These calculated values have been blurred a little, so none is exact

Crystal  Symmetry  Case  Method  Remark  Result
baddeleyite-type HfO2  -  Sc on the Hf sublattice with the Sc-on-Hf substitution as its nearest neighbour  approximate HSE06  -  binding energy (attraction positive) for Sc_Hf(0) + Sc_Hf(0) → Sc_Hf–Sc_Hf(0) 0.96 eV
4H-SiC  -  Si on C's site next to Ti on Si's site  approximate HSE06  -  pair binding energy at total charge 0 0.64 eV
cubic Y2O3  Ia-3  H at an interstitial site and F occupying one O site side by side  approximate HSE06  -  neutral complex dissociation energy 3.68 eV
rutile SnO2  -  nearest-neighbour configuration of F occupying one O site and a single F atom replacing O  approximate HSE06  -  E_B (neutral) -0.14 eV
β-Si3N4  -  Ge_Si-H_i complex  approximate HSE06  -  binding energy in the neutral charge state -0.06 eV
wurtzite BeO  P63mc  vacancy on the O sublattice immediately neighbouring a single F atom replacing O  approximate HSE06  F_O–v_O(-2) has rearranged away from the named sites  binding energy of the pair in charge state -2 2 eV
germanium  -  single S atom replacing Ge and a vacancy left by a missing Ge atom side by side  approximate HSE06  -  charge-conserving binding energy for S_Ge(+1) + v_Ge(-2) → S_Ge–v_Ge(-1) 2.14 eV
C  Fd-3m  single As atom replacing C as a nearest neighbour of substitutional S on the C site  approximate HSE06  -  binding energy (positive if they attract) (As_C(+1) + S_C(+1) → As_C–S_C(+2)) -2.11 eV
θ-Al2O3  -  Hf on Al's site next to Mg on Al's site  approximate HSE06  -  binding energy (positive if they attract) (Hf_Al(+1) + Mg_Al(-1) → Hf_Al–Mg_Al(0)) 0.27 eV
InGaZnO4  P2/m  nearest-neighbor pair of a F_O substitution and aluminum on the zinc site, an ordered alloy  approximate HSE06  -  binding energy (positive if they attract) (Fermi level at the valence band's top) -0.54 eV
anatase TiO2  I41/amd  Mg_Ti-Y_Ti complex  approximate HSE06  the host may rearrange around Mg_Ti–Y_Ti(0)  binding energy of the 0 complex 0.55 eV
alpha-CaF2  -  V_F-V_F pair  approximate HSE06  -  binding energy for all-neutral constituents 0.09 eV
wurtzite AlN  -  Li at a site normally held by Al paired with the Hf-on-Al substitution at nearest-neighbour distance  approximate HSE06  -  pair binding energy at total charge +1 0.09 eV
diamond cubic Si  -  vacancy of Si next to interstitial Li  approximate HSE06  -  binding energy (positive if they attract) (v_Si(0) + Li_i(+1) → v_Si–Li_i(+1)) 0.29 eV
alpha-quartz SiO2  -  Ge-on-Si substitution and a vacancy on the O sublattice side by side  approximate HSE06  -  charge-neutral pair binding energy 1.21 eV
bixbyite In2O3  -  Mg_In-V_In complex  approximate HSE06  Mg_In–v_In(+2) can rearrange into a lower defect; the host may rearrange around Mg_In–v_In(+2); v_In(+2) can rearrange into a lower defect; the host may rearrange around v_In(+2)  binding energy of the pair in charge state +2 0.52 eV